Estimated by a model fitted to DFT

compound, symmetry, case, theory, remark, result
diamond cubic Si, Fd-3m, "interstitial Mn next to interstitial vanadium (V, which isn't a vacancy)", ML-predicted DFT-HSE06, shallow levels aren't counted, transition level ε(2+/+) measured from the VBM 0.49 eV
C-type Y2O3, -, complex of Sr at a site normally held by Y and a single N interstitial at nearest-neighbour separation, ML-HSE06, -, neutral complex dissociation energy 2.42 eV
antiferrodistortive SrTiO3, -, N at an O site beside substitutional La on the Sr sublattice, ML-predicted HSE06, -, binding energy (positive if they attract) (Fermi level at the conduction band's bottom) -0.1 eV
rutile SnO2, -, As occupying one O site directly beside one Ca atom in place of a host Sn atom, ML-predicted HSE06, -, fixed-charge binding energy (q = +4) 4.49 eV
zinc-blende SiC, -, nearest-neighbour configuration of the C vacancy and Te substituting for C, ML-predicted HSE06, -, charge-conserving binding energy for Te_C(+2) + v_C(0) + e⁻ → Te_C–v_C(+1) 2.11 eV
ZnSe, -, "Zr on the Zn site paired with a Zn vacancy with charge 0, zinc-blende", surrogate r2SCAN, -, migration energy 1.64 eV
monoclinic HfO2, P21/c, Na_Hf-Mn_i pair, surrogate HSE06, -, binding energy (positive if they attract) (Na_Hf(-3) + Mn_i(+3) → Na_Hf–Mn_i(0)) 3.37 eV
α-Al2O3, -, complex of the F interstitial and a single Li atom replacing Al at nearest-neighbour separation, ML-HSE06, -, binding energy (positive if they attract) (Li_Al(+1) + F_i(+1) → Li_Al–F_i(+2)) 1.16 eV